# Properties predicted by machine learning for real and hypothetical materials (not first-principles results)

Crystal	Space group	Functional	Remark	Result
amorphous Hf0.59Ge0.41O1.02N0.65	-	ML-r2SCAN+rVV10	a learned potential made the glass	modulus of elasticity in tension 135 GPa
CaPdAs	P63/mmc	ML-r2SCAN+rVV10	-	shear modulus μ 30.6 GPa